Machine-learning estimates, not calculations

Al(111) bonded to Pt-terminated PtCoO2(0001) by estimated r2SCAN+rVV10 (remark: this method has passed no lab check, and failed one on pairs that react) → work of separation 5.79 J/m²
Pbcn Mo2C(111) on top of I41/a CaWO4(101) by estimated r2SCAN+rVV10 (remark: this method failed a lab check: work of separation) → work of separation 1.35 J/m²
P41212 Ti5Si4(100) on top of R-3m KDyS2(0001) by estimated r2SCAN+rVV10 (remark: this method failed a lab check: work of separation) → work of separation 0.53 J/m²
P4/mmm MnPt(101) on top of Pm-3m Ti3InN(100) by estimated r2SCAN+rVV10 → work of separation 3.53 J/m²